Formula	Space group	Method	ΔEf [eV per atom]
MnFe2Nb3C	No. 227	ML-r²SCAN	-0.23
La2CaTe4	No. 63	ML-r²SCAN+rVV10	-1.80